These calculated values have been blurred a little, so none is exact

When He migration by the interstitial mechanism in WSe2 [P63/mmc] (bulk 2H, charge 0) is calculated with approximate r2SCAN, the migration energy (within the (0 0 1) plane) is 0.98 eV.
We ran approximate HSE06 on Zn_int [+2] in SrTiO3 [I4/mcm] (tetragonal) and found that its migration enthalpy (in all three dimensions) is 0.63 eV.
We ran approximate r2SCAN on Ca on interstitial sites in the +2 charge state in C (diamond-cubic, unpaired electrons: 2) (remark: In r2SCAN a form with the displaced host atom further from the guest, or the host further rearranged, lies up to 0.6 eV below the lowest compact form; If the spin changes on the way, to 0 unpaired electrons, the barrier in r2SCAN could be as low as 2.29 eV, or lower if opposite spins part; If the spin changes on the way, to 0 unpaired electrons, the barrier in HSE06 could be as low as 2.50 eV, or lower if opposite spins part) and found that its migration barrier (in all three dimensions) is 2.86 eV.
We ran approximate r2SCAN on the Be_Ga-V_Ga pair in the -4 charge state in wurtzite GaN (remark: The guest and the vacancy have formal charges of one sign, so they may repel, and be kept together only by the definition) and found that its migration barrier (within the (0 0 1) plane) is 2.13 eV.